Machine-learning estimates, not calculations

Formula, Symmetry, System, Theory, Remark, Result
m-HfO2, -, Li_Hf-Sn_Hf complex, ML-predicted hybrid DFT (HSE06), shallow levels aren't counted, (5−/3−) thermodynamic transition level above the valence band edge 5.04 eV
wurtzite GaN, -, Ca_Ga-W_Ga complex, ML-hybrid DFT (HSE06), shallow levels aren't counted, (0/+) thermodynamic transition level above the valence band edge 2.38 eV
wurtzite ZnO, P63mc, Al_Zn-F_i complex, estimated hybrid DFT (HSE06), -, association energy for Al_Zn^+ + F_i^0 → (Al_Zn–F_i)^+ (positive if bound) 0.23 eV
cubic Y2O3, Ia-3, Ga_Y-Hf_Y complex, estimated hybrid DFT (HSE06), shallow levels aren't counted, (2−/−) thermodynamic transition level below the conduction band edge 0.16 eV
2H-WSe2, -, Fe_W-H_i complex, surrogate hybrid DFT (HSE06), -, association energy for Fe_W^2- + H_i^+ → (Fe_W–H_i)^- (positive if bound) 1.16 eV
monoclinic ZrO2, P21/c, In on Zr's site next to Mg on Zr's site, ML-hybrid DFT (HSE06), -, association energy for In_Zr^- + Mg_Zr^2- → (In_Zr–Mg_Zr)^3- (positive if bound) -0.26 eV
2H-WS2, P63/mmc, B on W's site next to O on S's site, ML-estimated hybrid DFT (HSE06), shallow levels aren't counted, (3−/2−) thermodynamic transition level above the valence band edge 1.2 eV
sinoite (Si2N2O), -, Ag_Si-K_i complex, ML-hybrid DFT (HSE06), -, "association energy for p-type limit, EF = Ev (positive if bound) 0.4 eV"